Approximate values from a learned model for known or invented materials (not calculations):

PdPtAg14 in Amm2; ML-DFT (PBEsol); shear modulus μ: 37.9 GPa
Fm-3m ThO2(110) on Fm-3m LiBr(100); ML-r²SCAN+rVV10 with HSE06 band edges; valence band offset ΔEv (positive if lower in LiBr): -0.71 eV
ZnGaInO4 in P4_122, at 300 K; ML-r2SCAN meta-GGA; phonon thermal conductivity of the isotopically pure crystal: 12.8 W/mK
junction between β-(AlxIn1−x)2O3 (x = 0.75) and β-Al0.5In0.25Ga1.25O3, strained to β-Al1.5Ga0.5O3 (001); an ML model of a dielectric-dependent hybrid + SOC (remark: this method failed a lab check); conduction band offset ΔEc (positive if lower in β-Al1.5In0.5O3): -0.58 eV
RbHf8Al2N13 in P1; ML-r2SCAN meta-GGA; predicted E_gap: 2.15 eV
Ba2MgZn5P2F10 in P-43m; ML-r2SCAN meta-GGA; shear modulus μ: 28.4 GPa
CsMn5GaO10 in C2/m; ML-HSE06 hybrid DFT; predicted E_gap: 2.09 eV
Ag3WO3F3 in R3; ML-r2SCAN meta-GGA; predicted E_gap: 2.08 eV
Mn2FeRh4Sn in Pmmn; ML-r2SCAN meta-GGA; bulk elastic modulus: 191 GPa
Na2SnS3 in Cmc21, (100) surface; ML-r²SCAN+rVV10; ionisation energy: 5.48 eV
Ba3NaZr2Ru2O12 in C2; ML-r2SCAN meta-GGA; predicted E_gap: 0.00 eV
Cmcm FeAl6(111)/R-3m NaInS2(10-14) contact; ML-r²SCAN+rVV10 with HSE06 band edges (remark: this method failed a lab check); n-type Schottky barrier height: 0.34 eV
Sc3Mn10B6Ru10 in P-62m; ML-DFT (PBEsol); electrical resistivity at 300 K: 133 μΩ-cm
Be3Al3Ga3Hg2Te14 in I-4; ML-r2SCAN meta-GGA; mean κ_lat at 300 K with no phonon–isotope scattering (r2SCAN phonon BTE): 2.68 W/mK
a-Si0.47Y0.39B0.14OxNy (N/(N+O) = 0.36); ML-r²SCAN+rVV10 (remark: a learned potential made the glass); energy of formation from the elements: -2.57 eV per atom
junction between KxNa1−xTaO3 (x = 0.5) and SrZrO3, strained to KNbO3 (001); an ML model of a dielectric-dependent hybrid + SOC (remark: this method failed a lab check); conduction band offset ΔEc (positive if lower in K0.5Na0.5TaO3): 1.79 eV